Approximate values from a learned model for known or invented materials (not first-principles results)

Crystal; Space group; Functional; Remark; Estimated energy gap [eV]
orthorhombic MgAl2SnN4; Cmmm; ML-HSEsol; -; 3.6
trigonal YRhPuO6; P312; ML-HSE06; -; 1.6
cubic Rb3TeO4F; P-43m; ML-HSE06; -; 4.9
monoclinic GaTaO3; C2/m; ML-HSE06; -; 2.8
KReO4; F-43m; ML-PBE0; -; 6.9
orthorhombic BaSrGa2Se5; Pbca; ML-DD-r2SCANH with spin-orbit coupling; -; 3.2
TcNi2O4; Pbcn; ML-HSE06; -; 2.8
tetragonal ordered Ba0.5Ca0.5MnO3; I-42m; ML-HSE06; -; 2.1
triclinic Hf3SnO8; P1; ML-DD-r2SCANH with spin-orbit coupling; -; 6.2
Sr6Dy3LuS14; I4/mmm; ML-HSE06; 4f levels left out; 0.5
monoclinic AgCu2VO4; C2/c; ML-HSE06; -; 2.2
RuRhGaSn; Cmmm; ML-HSE06; -; 0.0
NaDyN4O12; C2/c; ML-HSE06; 4f levels left out; 5.5
tetragonal Rb24Al7BTe14S2; P4mm; ML-HSE06; -; 1.4
NiLa2Se4; Cc; ML-HSE06; -; 1.6
K2TlSiAgO4; I41/a; ML-HSE06; -; 3.3